Within ML-DFT (r2SCAN), trigonal Sc3Ni2Zn (P-3m1, trigonal) is found to have a reflectivity at the dip of 33.5 %.

Within ML-r2SCAN + spin-orbit coupling, Li2CdZnF6 (Fm-3m) is found to have a SOC-corrected r2SCAN band gap of 4.53 eV.